# Predictions of a model fitted to DFT for materials that may not exist (not simulated directly)

* orthorhombic AlTaN₂(100) slab (Pnma): ML-DFT (r2SCAN) directionally averaged tensile surface stress 0.7 N/m
* rhombohedral Sr₃TiTa₃N₈ (R3̄m): ML-DFT (r2SCAN) max. plasma freq. 3.1 eV
* rhombohedral CdPd₂Te₆ (R3̄): ML-DFT (r2SCAN) Poisson's ratio 0.34
* monoclinic C₆H₇Cl₂N (P2₁/c): ML-r2SCAN+SOC magnitude of the valence-band spin splitting 0.0 meV